Crystal & Functional & Remark & W_sep [J/m^2] \\
\hline
V3B2(100) [P4/mbm]/Sm2O2Te(103) [I4/mmm] junction & ML-r2SCAN+rVV10 & this method failed a lab check & 2.10 \\